Estimated by a model fitted to DFT

estimated HSE06 predicts that the Ta_Al-Zn_Al associate in α-Al2O3 has an E_bind for (Ta_Al–Zn_Al)²⁺ from Ta_Al²⁺ + Zn_Al⁰ (isolated defects minus complex) of 0.23 eV. surrogate HSE06 gives the La_Al-W_Al associate in AlN an E_bind for neutral pair from neutral constituents (isolated defects minus complex) of 0.37 eV. ML-predicted HSE06 predicts that the Si_O-Na_i associate in o-HfO2 [Pca21, no. 29] has an E_bind for EF at midgap (isolated defects minus complex) of 0.41 eV.